Estimated by a model fitted to DFT

Compound	Space group	System	Functional	Migration barrier [eV]
ZnO	-	Zn-vacancy-assisted migration of Zn-site P, +1 charge state	ML-r2SCAN	2.88
4H-SiC	-	Si-vacancy-assisted migration of Si-site In, +1 charge state	surrogate HSE06	6.85
corundum Al2O3	-	interstitial Si (Si_i) diffusion, +2 charge state	estimated r2SCAN	2.6
bixbyite Y2O3	-	interstitial Ar (Ar_i) diffusion, -2 charge state	ML-HSE06	1.6
wurtzite BeO	-	interstitial Cr (Cr_i) diffusion, +3 charge state	ML-HSE06	2.22
α-quartz SiO2	-	interstitial Fe (Fe_i) diffusion, +3 charge state	ML-estimated HSE06	0.23
orthorhombic YF3	-	interstitial Nb (Nb_i) diffusion, +2 charge state	ML-r2SCAN	1.67
rutile SnO2	-	interstitial Co (Co_i) diffusion, +1 charge state	ML-predicted r2SCAN	0.51
rhombohedral TaLiO3	-	interstitial Sn (Sn_i) diffusion, +2 charge state	ML-HSE06	1.66
BN	P63/mmc	Cd migration by the interstitial mechanism, hexagonal, charge 0	ML-predicted HSE06	0.08
tetragonal ZrO2	-	O-vacancy-assisted migration of O-site I, +3 charge state	surrogate r2SCAN	2.08
CdTe	-	interstitial S (S_i) diffusion, neutral	ML-estimated r2SCAN	0.54
ZnSe	-	interstitial Pd (Pd_i) diffusion, +1 charge state	estimated HSE06	0.28
Ir	-	Ir-vacancy-assisted migration of Ir-site vanadium	ML-estimated r2SCAN	2.26
MgO	-	interstitial Ar (Ar_i) diffusion, -2 charge state	surrogate r2SCAN	1.62
rhombohedral AlLaO3	-	interstitial Sr (Sr_i) diffusion, +2 charge state	surrogate r2SCAN	1.75
rock-salt ZrN	-	Zr-vacancy-assisted migration of Zr-site Ba	estimated r2SCAN	3.66
Si	-	Si-vacancy-assisted migration of Si-site C, neutral	estimated r2SCAN	2.44
GaSb	-	interstitial Br (Br_i) diffusion, -1 charge state	surrogate r2SCAN	0.97
polar orthorhombic HfO2	-	interstitial Au (Au_i) diffusion, +1 charge state	ML-estimated r2SCAN	1.25
Sc2O3	Ia-3	Ni migration by the interstitial mechanism, bixbyite, charge +1	ML-estimated HSE06	1.02
ordered zinc-blende In0.5Ga0.5As	-	interstitial Ti (Ti_i) diffusion, +1 charge state	ML-r2SCAN	0.96
orthorhombic Si2N2O	-	interstitial In (In_i) diffusion, +3 charge state	ML-estimated r2SCAN	1
YOF	R-3m	Sb migration by the interstitial mechanism, rhombohedral, charge +5	ML-HSE06	2.62